Estimated by a model fitted to DFT

[ML-r2SCAN+rVV10] interface between Ni(111) and lithiophosphate-type Li₃PO₄(110) (remark: this method failed a lab check: a work of adhesion's change between two substrates): work of separation = 0.7 J/m²
[ML-r2SCAN+rVV10] Pmmn Cu3Ge(001) on Pm-3m YbIn(100): work of separation = 2.2 J/m²